Surrogate-model predictions for real and hypothetical materials.

Crystal	Symmetry	System	Method	Remark	Result
Zn4PtZr	P6/mmm, #191	-	ML-r2SCAN meta-GGA	-	intraband plasma frequency 4.75 eV
a-GaSbSe (atomic ratio Ga:Sb:Se = 16:22:62)	-	-	ML-r²SCAN with HSE06's shift	a learned potential made the glass; this method failed a lab check	predicted band gap energy by the Tauc method 1.33 eV
film of W3Mg on a-SiO2	-	-	ML-r2SCAN meta-GGA	a learned potential made the glass	unrelaxed interfacial separation energy per unit area 1.58 J/m²
V4W5Cr	P4/mmm	-	ML-r2SCAN meta-GGA	-	predicted bandgap 0.00 eV
a-Al–Y–La–O (27.6 at.% Al, 11.6 at.% Y, 0.8 at.% La and 60 at.% O)	-	-	ML-r²SCAN+rVV10	a learned potential made the glass	E 128 GPa
chalcopyrite SnBeN2	-	-	ML-r2SCAN meta-GGA	-	total (electronic + ionic) dielectric constant 11.8
KGe3P3	Pmc21	-	ML-r2SCAN meta-GGA	-	electronic contribution to the dielectric constant from r2SCAN 7.84
CuIrNiSr	R3m, #160	-	ML-r2SCAN meta-GGA	-	incompressibility 94 GPa
AgPt on amorphous HfO2 with 2 O/nm² between them	-	-	ML-r2SCAN meta-GGA	a learned potential made the glass; this method failed a lab check	effective metal work function 5.26 eV
CdLi2S2	P4_2/nmc, #137	-	ML-r²SCAN, averaged at 300 K, over all directions	-	direction-averaged hole mass 1.16 m_e
amorphous Hf47P27W26 oxide	-	-	ML-r²SCAN+rVV10	a learned potential made the glass	formation energy relative to the pure elements -2.91 eV/atom
Co2Nb	I4_1/amd, #141	(116)-oriented surface	ML-BEEF-vdW, on RPBE's structures	-	ΔE_ads of H* (DFT, BEEF-vdW) -0.67 eV
Sr2Gd2Hf2SnO10	P-1	-	ML-HSE06 hybrid DFT	-	optical permittivity ε_opt 4.31
Rh2PdF8	P2_1, #4	-	ML-HSE06 hybrid DFT	-	optical permittivity ε_opt 3.61
GdLa3O6	C2	-	ML-r²SCAN and HSE06	-	optical permittivity ε_opt 3.76
Rh	-	single aluminum impurity atom	ML-r2SCAN meta-GGA	-	heat of solution with respect to the pure elemental solute -2.01 eV
a-AsTeSe (atomic ratio As:Te:Se = 43:54:3)	-	-	an ML model of a learned potential	-	mass density (ρ) 5.35 g/cm3
ZnP2O6	C2/c, #15	H interstitial, growth conditions giving the lowest defect formation energy	ML-r²SCAN with HSE06 band edges	further charges may be stable	defect formation energy E^f for a mid-gap Fermi level 1.17 eV
CsSrCaCdI7	I-42d	-	ML-r2SCAN meta-GGA	-	optical permittivity ε_opt 3.49
TiIr3 (111) [Pm-3m] on Mg (0001) [P6_3/mmc]	-	-	ML-r²SCAN+rVV10	this method failed a lab check	work of separation W_sep 3.25 J/m²
ZnSe (110) covered by TiP	-	-	ML-r2SCAN meta-GGA	-	interfacial energy 0.96 J/m²
Mg12MnZn4Sn3Se20	P-1	-	ML-r²SCAN+rVV10	-	effective mass of a hole (m*_h) 1.04 m_e
Pd2La2O5	P4_2/m, #84	B incorporated on the La sublattice, growth conditions giving the lowest defect formation energy	ML-r²SCAN with HSE06 band edges	further charges may be stable	defect formation energy E^f for a mid-gap Fermi level 3.14 eV
W4Bi2V4O25	P1, #1	evaluated at temperature T = 300 K	ML-r2SCAN meta-GGA	-	isotope-pure lattice thermal conductivity (LTC) 1.05 W m-1 K-1